Please note that all values here are machine-learned estimates of the indicated method's results, not actual calculations or measurements. Some random noise has been added.

The ML-predicted r2SCAN data give the segregation energy per dopant atom for an extra vanadium atom between lattice sites at the plane of contact between GdSi2 and Si(001) (remark: an idealized interface) as -2.1 eV.
For the relaxed work of separation (impurity left on the energetically preferred surface) of the Fe(110)/NiGe(210) (MnP structure) boundary decorated with 12.0 atoms of O per square nanometre (remark: not checked against measurements), ML-predicted r2SCAN yields about 1.1 J/m2.
The ML-predicted r2SCAN+rVV10 result for the interfacial work of separation (both surfaces relaxed, impurity retained by the one that binds it more strongly) of TiAl(101) on Ti-ended Ti2SnC(0001) (211 MAX structure) with N at a dose of 1.1e15 cm^-2 where the two meet (remark: this method has passed no lab check, and failed one on pairs that react) is about 4.9 J/m2.
ML-predicted HSE06 predicts the pair binding energy for the C_S substitutional defect and Pt at an interstitial site in adjacent positions in the bulk 2H-MoS2 lattice (remark: all defects neutral) to be 2.1 eV.
This section concerns a single AlSn2V defect in Si (remark: all defects neutral), whose total cluster binding energy in ML-predicted HSE06 is 2.99 eV.
Entry for interstitial W in the first coordination shell of the Mg-on-Ge substitution in Ge (remark: all defects neutral): ML-predicted HSE06 pair binding energy = 2.0 eV.
The short answer is that the ML-predicted r2SCAN segregation energy per dopant atom for Au at an interstitial site at the Y5Ge3 (Mn5Si3 type)/Si(001) interface (remark: an idealized interface) is -4.42 eV.
Method: ML-predicted r2SCAN+rVV10; property: relaxed separation energy per unit area; structure: the Al(001)-on-MgO(001) (rock salt structure) interface carrying O at a coverage of 0.90 ML (remark: this method failed a lab check: a work of adhesion's change between two substrates); value: 1.1 J/m2.
System: the Se vacancy and Sr substituting for W in adjacent positions in the monolayer WSe2 lattice; functional: ML-predicted HSE06; neutral-pair binding energy (positive when the pair is more stable than its separate neutral parts): 1.7 eV.
ML-predicted HSE06 puts the defect binding energy (pair and separate parts all uncharged, positive means bound) for substitutional Br on the P site in the first coordination shell of an interstitial N atom in GaP at 1.7 eV.
Note on SiGe with a single Cr interstitial sitting right next to Br occupying one Ge site: pair binding energy (energy of the isolated neutral defects minus that of the neutral pair) with ML-predicted HSE06 is 1.90 eV.
For monolayer MoS2 with an extra W atom on the monolayer sitting right next to Cu on the Mo sublattice, ML-predicted HSE06 gives the pair binding energy (neutral charge states, negative if unbound) as about 5.5 eV.
Density functional theory with ML-predicted HSE06 puts the pair binding energy (energy of the isolated neutral defects minus that of the neutral pair) for Sn occupying one Ca site directly beside an extra Pt atom between lattice sites in CaF2 at about 1.6 eV.
